{"compound": "a-B48N36As16 (1.885 g/cc)", "method": "ML-r2SCAN+rVV10", "remark": "a learned potential made the glass", "energy of formation from the elements [eV atom⁻¹]": -0.57}